Surrogate-model predictions

Crystal	Symmetry	Case	Functional	Remark	Result
α-Al2O3	R-3c	complex of substitutional Si on the Al sublattice and a Si atom occupying an Al site	surrogate HSE06	shallow levels aren't counted	0/-2 thermodynamic level (from VBM) 6.9 eV
Hf0.5Zr0.5O2 in hafnia's polar orthorhombic form, with Hf and Zr in alternate (001) planes	-	boron at a zirconium site paired with titanium replacing a hafnium atom	ML-HSE06	shallow levels aren't counted	thermodynamic 0/-1 level above the valence band 1.1 eV
monoclinic HfO2	P21/c	I_O substitution next to a Zr_Hf substitution	ML-estimated HSE06	shallow levels aren't counted	+7/+5 thermodynamic level (from VBM) 0.24 eV
2H-WSe2	P63/mmc	interstitial Li and one K atom in an interstitial position side by side	surrogate HSE06	shallow levels aren't counted	+2/0 level relative to the VBM 1.44 eV
bulk hexagonal BN	-	nearest-neighbour configuration of one K atom in an interstitial position and the C-on-B substitution	estimated HSE06	shallow levels aren't counted	+2/+1 ionization level above the VBM 2.23 eV
4H-SiC	-	Cl_i-Cr_i pair	surrogate HSE06	shallow levels aren't counted	E(0/-1) − E_VBM 2.87 eV
molybdenite (MoS2)	P63/mmc	nearest-neighbour configuration of Ga at a site normally held by Mo and substitutional W on the Mo site	ML-estimated HSE06	shallow levels aren't counted	ε(0/-1) − E_V 0.18 eV
rutile TiO2	-	one Re atom in place of a host Ti atom directly beside P substituting for Ti	ML-estimated HSE06	shallow levels aren't counted	transition level above valence band (0/-1) 3.06 eV
sinoite (Si2N2O)	-	nearest-neighbour configuration of an extra H atom between lattice sites and the Mn_i defect	ML-predicted HSE06	shallow levels aren't counted	transition level above valence band (+2/+1) 2.07 eV
monoclinic ZrO2	P21/c	Ga-on-Zr substitution paired with the Ba_Zr substitutional defect at nearest-neighbour distance	surrogate HSE06	shallow levels aren't counted	transition level above valence band (-1/-3) 2.21 eV
diamond	-	single Fe interstitial with an interstitial Na atom as its nearest neighbour	ML-predicted HSE06	shallow levels aren't counted	transition level above valence band (0/-1) 4.99 eV
quartz (SiO2)	P3221	B_Si-Be_Si pair	estimated HSE06	shallow levels aren't counted	E(-2/-3) − E_VBM 4.97 eV
c-In2O3	-	Fe interstitial with a single Al atom replacing In as its nearest neighbour	estimated HSE06	shallow levels aren't counted	transition level above valence band (+3/+2) 0.93 eV
diamond cubic silicon	Fd-3m	pair made of the vanadium interstitial and Nb on a lattice site	surrogate DFT-HSE06	shallow levels aren't counted	transition level ε(+2/+1) measured from the VBM 0.43 eV